# Output of a DFT surrogate

fcc Au (100) deposited on rhombohedral MgCN2 (01-12) | ML-r2SCAN+rVV10 with HSE06 band edges (remark: this method failed a lab check) | electron barrier: 3.27 eV
hexagonal Dy (0001) deposited on zircon-type YVO4 (100) | ML-r2SCAN+rVV10 with HSE06 band edges (remark: this method failed a lab check; 4f levels left out) | electron barrier: 0.29 eV
P-6m2 TaN(10-10) on P-3m1 SrMg2Bi2(0001) | ML-r2SCAN+rVV10 with HSE06 band edges (remark: this method failed a lab check) | electron barrier: 1.17 eV
rhombohedral PdCoO2 (0001) deposited on half-Heusler ZrCoBi (110) | ML-r2SCAN+rVV10 with HSE06 band edges (remark: this method failed a lab check) | electron barrier: 0.64 eV